Output of a DFT surrogate for materials that may not exist (not calculations)

When Cs2NpO2F4 (space group R3) is calculated with ML-DFT (r2SCAN), the formation energy is -3.26 eV/atom.

We ran ML-DFT (r2SCAN) on NaMg4Pd5 (space group P4/mmm) and found that its formation energy is -0.58 eV/atom.